Crystal	Space group	Theory	Plasma frequency [eV]
Sr2MgGa4Pd4Au6	Pmm2	ML-DFT-r2SCAN	4.68
La3ZnGa3Ge2	P-62m, hexagonal	ML-DFT-r2SCAN	2.51
Y3Rh7Zn2	R-3m, rhombohedral	ML-DFT-r2SCAN	2.77
Sr10V5Ga2Ni4Rh	P4mm	ML-DFT-r2SCAN	1.70
Pd2AsSi	Amm2, orthorhombic	ML-DFT-r2SCAN	5.20
Sc8W2Sn	C2/m	ML-DFT-r2SCAN	1.66
Pt5Sb	Amm2, orthorhombic	ML-DFT-r2SCAN	4.07
Ba8YPt3	R-3m, rhombohedral	ML-r²SCAN+rVV10	2.11
G-phase Ti6Ni16Ge7	-	ML-DFT-r2SCAN	1.85
Am2Ir2O7	Cmcm, orthorhombic	ML-DFT-r2SCAN	1.33
Cu5Ir2Pt12Se5	Immm, orthorhombic	ML-DFT-r2SCAN	2.91
Nb10Ni4N5	C2/m	ML-DFT-r2SCAN	2.26